Surrogate-model predictions

formula  symmetry  case  method  remark  result
4H-SiC  -  complex of Ge on the Si site and Lu at a Si site  surrogate HSE06  shallow levels aren't counted  (+1/0) level measured from the valence band maximum 0.16 eV
ceria (CeO2)  Fm-3m  Sc on Ce's site next to Ti on Ce's site  surrogate HSE06  -  binding energy (positive if they attract) (Sc_Ce(+1) + Ti_Ce(+1) → Sc_Ce–Ti_Ce(+2)) 0.61 eV